# A fitted model's guesses for materials that may not exist

Task: estimate the ML-r2SCAN with HSE06 band edges result for nitrogen at the sulfur position in wurtz-stannite Ag2CdSiS4 (remark: further charges may be stable).
Answer: (0/-) acceptor level above the valence band 0.68 eV

Task: estimate the ML-HSE06 result for nitrogen at the tellurium position in cubic Cu3VTe4 (P-43m) (remark: further charges may be stable).
Answer: (0/-) acceptor level above the valence band 0.08 eV

Task: estimate the ML-r2SCAN with HSE06 band edges result for aluminum at the titanium position in triclinic Ca4TiN4 (P-1) (remark: further charges may be stable).
Answer: (0/-) acceptor level above the valence band 0.72 eV

Q: What does ML-r2SCAN with HSE06 band edges give for Bi on O's site in Ca2Al2O5 (Fmmm) (remark: further charges may be stable)?
A: The (0/-) acceptor level above the valence band is 3.09 eV.

Q: What does ML-r2SCAN with HSE06 band edges give for C on S's site in Li2S2 (P42/mnm) (remark: further charges may be stable)?
A: The (0/-) acceptor level above the valence band is 2.54 eV.

Task: estimate the ML-r2SCAN+rVV10 with HSE06 band edges result for magnesium at the aluminum position in tetragonal Cu2InAlTe4 (I-42m) (remark: further charges may be stable).
Answer: (0/-) acceptor level above the valence band 0.03 eV

Task: estimate the ML-r2SCAN with HSE06 band edges result for iron at the lithium position in orthorhombic LiSi2N3 (Cmc2_1) (remark: further charges may be stable).
Answer: (0/-) acceptor level above the valence band 5.20 eV

Q: What does ML-r2SCAN+rVV10 with HSE06 band edges give for a bismuth-on-selenium antisite defect in monoclinic BiAsSe3 (P2_1/c) (remark: further charges may be stable)?
A: The (0/-) acceptor level above the valence band is 0.67 eV.

Q: What does ML-HSE06 give for germanium at the phosphorus position in tetragonal TeP2 (P4_32_12) (remark: further charges may be stable)?
A: The (0/-) acceptor level above the valence band is 0.44 eV.

Task: estimate the ML-r2SCAN+rVV10 with HSE06 band edges result for Al on Zn's site in HgZnSe2 (Pna21) (remark: further charges may be stable).
Answer: (0/-) acceptor level above the valence band 1.46 eV

Q: What does ML-HSE06 give for a copper monovacancy in orthorhombic HfSc2Cu2S6 (Pnn2) (remark: further charges may be stable)?
A: The (0/-) acceptor level above the valence band is 0.02 eV.

Q: What does ML-HSE06 give for germanium at the lutetium position in rhombohedral Pb3(LuO3)2 (R-3c) (remark: further charges may be stable)?
A: The (0/-) acceptor level above the valence band is 2.25 eV.

Q: What does ML-DD-RSH-CAM give for a bismuth-on-oxygen antisite defect in trigonal Ca4Bi2O9 (P-3c1) (remark: further charges may be stable)?
A: The (0/-) acceptor level above the valence band is 3.70 eV.

Q: What does ML-r2SCAN with HSE06 band edges give for carbon at the nitrogen position in tetragonal MgGeN2 (I-42d) (remark: further charges may be stable)?
A: The (0/-) acceptor level above the valence band is 2.06 eV.

Q: What does ML-r2SCAN+rVV10 with HSE06 band edges give for a sulfur-on-hafnium antisite defect in hexagonal HfS2 (P6_3/mmc) (remark: further charges may be stable)?
A: The (0/-) acceptor level above the valence band is 1.34 eV.

Q: What does ML-r2SCAN with HSE06 band edges give for lithium at the beryllium position in orthorhombic Zn3BeO4 (Pmn2_1) (remark: further charges may be stable)?
A: The (0/-) acceptor level above the valence band is 0.72 eV.

Q: What does ML-DD-RSH-CAM give for Li on Tl's site in LiTlS2 (I-42d) (remark: further charges may be stable)?
A: The (0/-) acceptor level above the valence band is 1.28 eV.

Task: estimate the ML-r2SCAN with HSE06 band edges result for nitrogen at the oxygen position in orthorhombic SrVO2(SeO3)F (Pbca) (remark: further charges may be stable).
Answer: (0/-) acceptor level above the valence band 2.24 eV

Task: estimate the ML-DD-RSH-CAM result for a selenium-on-palladium antisite defect in monoclinic PdSeO3 (P2_1/m) (remark: further charges may be stable).
Answer: (0/-) acceptor level above the valence band 3.17 eV

Q: What does ML-HSE06 give for titanium at the aluminum position in cubic AlP (F-43m) (remark: further charges may be stable)?
A: The (0/-) acceptor level above the valence band is 2.14 eV.

Q: What does ML-r2SCAN with HSE06 band edges give for chromium at the tin position in cubic ZrNiSn (F-43m) (remark: further charges may be stable)?
A: The (0/-) acceptor level above the valence band is 0.41 eV.

Task: estimate the ML-r2SCAN+rVV10 with HSE06 band edges result for Ca on Ga's site in CuGa2AsTe2 (I-4m2) (remark: further charges may be stable).
Answer: (0/-) acceptor level above the valence band 0.01 eV

Task: estimate the ML-DD-RSH-CAM result for a nitrogen-on-zinc antisite defect in monoclinic ZnTiN2 (P2_1) (remark: further charges may be stable).
Answer: (0/-) acceptor level above the valence band 1.84 eV

Task: estimate the ML-r2SCAN+rVV10 with HSE06 band edges result for hydrogen at an interstitial site in hexagonal WS2 (P6_3/mmc) (remark: further charges may be stable).
Answer: (0/-) acceptor level above the valence band 1.32 eV